Estimated by a model fitted to DFT

Task: estimate the estimated r2SCAN+rVV10 result for Ba2Nb5O9(001) covered by TiIr3(100).
Answer: work per unit area to separate the interface into two free surfaces 2 J m-2

Task: estimate the estimated r2SCAN+rVV10 result for ZrGe(001) covered by Ta2C(10-10).
Answer: work per unit area to separate the interface into two free surfaces 3.91 J m-2

Q: What does estimated r2SCAN+rVV10 give for Pmmn Ag3Sn(100) on P213 PdGa(111)?
A: The work per unit area to separate the interface into two free surfaces is 2.22 J m-2.

Task: estimate the estimated r2SCAN+rVV10 result for MgI2(0001) covered by Zr5Te6(11-20) (remark: this method failed a lab check: work of separation).
Answer: work per unit area to separate the interface into two free surfaces 0.26 J m-2

Q: What does estimated r2SCAN+rVV10 give for BaTiF6(10-10) covered by SrMoO4(112)?
A: The work per unit area to separate the interface into two free surfaces is 0.57 J m-2.

Task: estimate the estimated r2SCAN+rVV10 result for TaB2(0001) covered by YPt2(111).
Answer: work per unit area to separate the interface into two free surfaces 4.85 J m-2

Q: What does estimated r2SCAN+rVV10 give for ZrSi(001) covered by Ag2F(01-11)?
A: The work per unit area to separate the interface into two free surfaces is 2.27 J m-2.

Task: estimate the estimated r2SCAN+rVV10 result for Pm-3m TmIn3(111) on P63/mmc Ru2B3(10-10).
Answer: work per unit area to separate the interface into two free surfaces 2.87 J m-2

Q: What does estimated r2SCAN+rVV10 give for Sb2Te(0001) covered by Nb(110)?
A: The work per unit area to separate the interface into two free surfaces is 2.41 J m-2.

Task: estimate the estimated r2SCAN+rVV10 result for YB6(110) covered by Cu3Sn(001).
Answer: work per unit area to separate the interface into two free surfaces 1.83 J m-2

Q: What does estimated r2SCAN+rVV10 give for Sr(0001) covered by Ti2N(110)?
A: The work per unit area to separate the interface into two free surfaces is 1.56 J m-2.

Q: What does estimated r2SCAN+rVV10 give for InI(010) covered by La2O2S(0001)?
A: The work per unit area to separate the interface into two free surfaces is 0.37 J m-2.

Task: estimate the estimated r2SCAN+rVV10 result for Os(10-11) covered by Pd2Ge(10-10).
Answer: work per unit area to separate the interface into two free surfaces 4.19 J m-2

Task: estimate the estimated r2SCAN+rVV10 result for TmTl(111) covered by CoSn(0001).
Answer: work per unit area to separate the interface into two free surfaces 3.03 J m-2

Task: estimate the estimated r2SCAN+rVV10 result for Pt(001) on a baddeleyite-type HfO2(001) substrate (remark: this method failed a lab check: a work of adhesion's change between two substrates).
Answer: reversible work per unit area to separate the interface into two free surfaces 1.51 J m-2

Q: What does estimated r2SCAN+rVV10 give for NiAl(110) on a Nb2O5(100) substrate (remark: this method failed a lab check: a work of adhesion's change between two substrates)?
A: The reversible work per unit area to separate the interface into two free surfaces is 0.98 J m-2.

Task: estimate the estimated r2SCAN+rVV10 result for CdF2(110) covered by InTaO4(110).
Answer: work per unit area to separate the interface into two free surfaces 1.98 J m-2

Q: What does estimated r2SCAN+rVV10 give for Be(0001) on a V-ended V3Si(111) substrate (remark: this method has passed no lab check, and failed one on pairs that react)?
A: The reversible work per unit area to separate the interface into two free surfaces is 3.87 J m-2.

Q: What does estimated r2SCAN+rVV10 give for P63/mmc Co(10-10) on I41/amd ThCl4(001) (remark: this method failed a lab check: work of separation)?
A: The work per unit area to separate the interface into two free surfaces is 0.85 J m-2.

Task: estimate the estimated r2SCAN+rVV10 result for CaZrO3(001) covered by Nb(110) (remark: this method failed a lab check: work of separation).
Answer: work per unit area to separate the interface into two free surfaces 2.09 J m-2

Task: estimate the estimated r2SCAN+rVV10 result for ZnSnAs2(100) covered by Cu(100) (remark: this method failed a lab check: work of separation).
Answer: work per unit area to separate the interface into two free surfaces 1.92 J m-2

Task: estimate the estimated r2SCAN+rVV10 result for YSF(10-10) covered by PaIr3(100) (remark: this method failed a lab check: work of separation).
Answer: work per unit area to separate the interface into two free surfaces 1.58 J m-2

Q: What does estimated r2SCAN+rVV10 give for NbIr(101) covered by Hf5Te4(110)?
A: The work per unit area to separate the interface into two free surfaces is 2.04 J m-2.

Task: estimate the estimated r2SCAN+rVV10 result for V2MoO8(010) covered by Be(0001) (remark: this method failed a lab check: work of separation).
Answer: work per unit area to separate the interface into two free surfaces 2.64 J m-2